Q: What does ML-r²SCAN give for the (112) surface of Y3Ga4Ge2 (space group C2/m)?
A: The specific surface energy is 1.00 J/m2.

Task: estimate the ML-HSE result for amorphous Sb92Mg5Al3 oxynitride with 39% N (remark: a learned potential made the glass).
Answer: predicted electronic gap counting tail states 2.50 eV